Surrogate-model predictions

Task: estimate the ML-estimated r²SCAN result for Cr(i) migration in bulk 2H-WS2 (net charge 0).
Answer: migration barrier 0.96 eV

Q: What does ML-estimated r²SCAN give for Pd(i) migration in β-Si3N4 (doubly positive)?
A: The migration barrier is 0.37 eV.

Q: What does estimated r²SCAN give for W(i) migration in tetragonal ZrO2 (doubly positive)?
A: The migration barrier is 2.19 eV.

Task: estimate the ML-HSE result for the Br–vacancy pair moving on the O sublattice in garnet Y3Al5O12 (singly positive).
Answer: migration barrier 3.81 eV